Crystal & Theory & Remark & Work of separation [J/m²] \\
\hline
Cmcm NbB(010) on Fd-3m Ge(100) & ML-r²SCAN+rVV10 & this method failed a lab check & 3.50 \\
tetragonal Si$_3$Ge(112) [diamond structure (110)] deposited on tetragonal NbGa$_3$(112) & ML-r²SCAN+rVV10 & this method failed a lab check & 2.41 \\
cubic VN(100) deposited on trigonal Mg$_3$Sb$_2$(0001) & ML-r²SCAN+rVV10 & this method failed a lab check & 0.97 \\
cubic Ag(100) deposited on rhombohedral CaPtF$_6$(01$\bar{1}$2) & ML-r²SCAN+rVV10 & this method failed a lab check & 0.72 \\
cubic GaAs(110) deposited on tetragonal AgTaF$_6$(001) & ML-r²SCAN+rVV10 & this method failed a lab check & 0.46 \\
orthorhombic SrCO$_3$(100) deposited on cubic SrSe(100) & ML-r²SCAN+rVV10 & this method failed a lab check & 0.56 \\
rhombohedral NaInSe$_2$(10$\bar{1}$4) deposited on rhombohedral NiBr$_2$(0001) & ML-r²SCAN+rVV10 & this method failed a lab check & 0.25 \\
trigonal MgCl$_2$(0001) deposited on hexagonal Lu(0001) & ML-r²SCAN+rVV10 & this method failed a lab check & 0.47 \\
cubic Ca(111) deposited on cubic TiN(100) & ML-r²SCAN+rVV10 & this method failed a lab check & 1.31 \\
trigonal BaMg$_2$Sb$_2$(10$\bar{1}$1) deposited on tetragonal PtS(101) & ML-r²SCAN+rVV10 & this method failed a lab check & 1.13 \\
Tl2PtCl6(100) on CdCN2(11-20) & ML-r²SCAN+rVV10 & this method failed a lab check & 0.28 \\
cubic TiN(100) deposited on hexagonal InN(10$\bar{1}$0) & ML-r²SCAN+rVV10 & this method failed a lab check & 1.70 \\
P-3m1 Ba3MgNb2O9(01-11) on P42/mnm ZrO2(110), fit 2 & ML-r²SCAN+rVV10 & this method failed a lab check & 1.53 \\
trigonal SrMg$_2$Bi$_2$(10$\bar{1}$1) deposited on tetragonal SrS$_2$(001), lattice match 3 & ML-r²SCAN+rVV10 & this method failed a lab check & 0.82 \\
Pm-3n W(111) on R-3m RbHoO2(0001) & ML-r²SCAN+rVV10 & this method failed a lab check & 0.44 \\
tetragonal Mo$_2$B(211) deposited on cubic Si(100) & ML-r²SCAN+rVV10 & this method failed a lab check & 3.47 \\